Estimates for ideal, clean interfaces

According to estimated r²SCAN+rVV10, cubic CdSe(100) with a cubic CdS(100) overlayer has a work of separation of 0.93 J/m2.

At the estimated r²SCAN+rVV10 level, Cmce BaB2Se6(001) on Fm-3m NaCl(100) shows a work of separation of 0.19 J/m2.

According to estimated r²SCAN+rVV10, trigonal Ag2F(10-10) with a monoclinic NbSb2(10-1) overlayer has a work of separation of 1.1 J/m2.

At the estimated r²SCAN+rVV10 level, Cmmm Nb5B6(010) on I4/mmm Ca4Sb2O(001) (remark: this method failed a lab check: work of separation) shows a work of separation of 2.01 J/m2.

At the estimated r²SCAN+rVV10 level, monoclinic AsS2(100) with a WC-type ZrTe(10-11) overlayer (remark: this method failed a lab check: work of separation) shows a work of separation of 2.34 J/m2.

According to estimated r²SCAN+rVV10, rhombohedral NaLuS2(0001) with an orthorhombic KO(010) overlayer has a work of separation of 0.9 J/m2.

At the estimated r²SCAN+rVV10 level, C2/c SrGa4O7(100) on R-3c Ga2O3(01-12) shows a work of separation of 1.88 J/m2.

At the estimated r²SCAN+rVV10 level, I41/amd HfSiO4(101) on I41/amd ScVO4(101) shows a work of separation of 2.84 J/m2.

According to estimated r²SCAN+rVV10, cubic YPd3(111) with a hexagonal Zr(10-11) overlayer has a work of separation of 3.36 J/m2.

According to estimated r²SCAN+rVV10, the Sr(111)–B2O3(01−11) interface (remark: this method failed a lab check: a work of adhesion's change between two substrates) has a work of separation of 0.54 J/m2.

At the estimated r²SCAN+rVV10 level, face-centered cubic Rh(100) with a tetragonal Mo2N(001) overlayer shows a work of separation of 4.24 J/m2.

At the estimated r²SCAN+rVV10 level, calcium ferrite-type SrIn2O4(100) with a hexagonal Zr(10-11) overlayer (remark: this method failed a lab check: work of separation) shows a work of separation of 4.55 J/m2.

According to estimated r²SCAN+rVV10, cubic FeCo(110) with a tetragonal V8N(110) overlayer has a work of separation of 5.07 J/m2.

At the estimated r²SCAN+rVV10 level, P21/m TaSe3(10-1) on Immm V3B4(110) shows a work of separation of 0.98 J/m2.

According to estimated r²SCAN+rVV10, trigonal IrGe4(0001) with a hexagonal YSi2(10-11) overlayer has a work of separation of 2 J/m2.

At the estimated r²SCAN+rVV10 level, orthorhombic ZnGeN2(010) with a kesterite-type Cu2ZnSnS4(001) overlayer shows a work of separation of 1.41 J/m2.

At the estimated r²SCAN+rVV10 level, hexagonal NiSb(10-10) with a B32 LiGa(111) overlayer shows a work of separation of 1.41 J/m2.

According to estimated r²SCAN+rVV10, face-centered cubic Pb(111) with a hexagonal YSi2(10-11) overlayer has a work of separation of 1.01 J/m2.

At the estimated r²SCAN+rVV10 level, hexagonal K3As(0001) with a body-centered cubic Li(110) overlayer (remark: this method failed a lab check: work of separation) shows a work of separation of 0.5 J/m2.

At the estimated r²SCAN+rVV10 level, Pm-3m HfIr3(111) on Cmcm BaPdS2(110) (remark: this method failed a lab check: work of separation) shows a work of separation of 1.99 J/m2.

According to estimated r²SCAN+rVV10, hexagonal NdGa2(0001) with a cubic MgAg(110) overlayer has a work of separation of 1.89 J/m2.

According to estimated r²SCAN+rVV10, rhombohedral Ni3S2(10-11) with a cubic Fe4N(110) overlayer has a work of separation of 2.86 J/m2.

According to estimated r²SCAN+rVV10, the K(110)–baddeleyite-type HfO2(001) interface (remark: this method failed a lab check: a work of adhesion's change between two substrates) has a work of separation of 0.81 J/m2.

According to estimated r²SCAN+rVV10, ferroelectric orthorhombic HfO2(110) with a tetragonal NbP(001) overlayer (remark: this method failed a lab check: work of separation) has a work of separation of 2.35 J/m2.